Estimates for ideal, clean interfaces

* Fd-3m LaRh2(100) on P63/mmc Zr(10-10): ML-predicted r2SCAN+rVV10 work of separation per unit area 4.04 J m-2
* R-3m TlSbTe2(0001) on C2/m Ga4GeO8(20-1): ML-predicted r2SCAN+rVV10 work of separation per unit area 0.39 J m-2